Estimates, from a fitted model

For each compound: ML-estimated enthalpy of formation from the elements [eV/atom]; ML-estimated bulk modulus [GPa]; ML-estimated characteristic Debye temperature [kelvins]
La$_{2}$O$_{2}$Si$_{2}$ (C2/m) | -2.39 90 364
Si$_{2}$As$_{2}$O | -0.84 38 304
CdPt | -0.38 150 232
Sb$_{12}$Se | -0.04 40 190
Bi0.9P1.1S3 | -0.31 25 196
K3HgH5 | -0.24 14 225
Mn$_{3}$V$_{4}$Cd$_{4}$O$_{20}$ | -2.01 120 405
TiN$_{0.0728}$C$_{0.8372}$ (Fm$\bar{3}$m) | -1.03 240 900